Estimates, from a fitted model

# ML-estimated energy gap [eV]; ML-estimated enthalpy of formation ΔH_f [eV/atom]; ML-estimated thermal conductivity [W/(cm K)]
Si0.06B0.94 = 1.98, -0.06, 0.319
CrO6ScTm2 = 3.25, -3.58, 0.0287
La0.4Bi1.6S3 = 0.88, -0.72, 0.0064
Gd0.11Tb0.89SI = 3.08, -2.04, 0.0101
RbGe0.1Sn0.9AsS5 = 2.18, -0.61, 0.0086
F12Fe2O3Sc4 = 3.64, -3.56, 0.0400
Rb0.9Na0.1Al5Zn4O12 = 4.50, -2.75, 0.0446
CdCsPSe3 = 2.34, -0.74, 0.0054